Estimates, from a fitted model

Columns: ML-estimated a-axis lattice constant [nm]; ML-estimated thermal conductivity κ [W/m·K]; ML-estimated volume per atom V₀ [Å³]; ML-estimated bulk modulus [GPa]
Al9 Fe1 Si5 Sr3 (P-62m, No. 189) is 0.868 6.0 19.5 75
Er4Fe0.67Ga11.6Al0.4 (Im-3m) is 0.906 18.2 18.2 89
Sr0.8Y0.01F2.2 (Fm-3m) is 0.687 2.07 14.7 63
Lu0.52Ce0.48VO4 (I41/amd) is 0.725 5.0 13.7 133
SrBAu (P63/mmc) is 0.5008 8.8 20 81
Ho1 Pb1 Rh1 (F-43m, No. 216) is 0.738 9.4 21 107
Li2PtBr4 (P4/mmm) is 0.686 0.96 26 17.3
Co2 O1 Y4 (Fd-3m, No. 227) is 1.114 1.59 21 85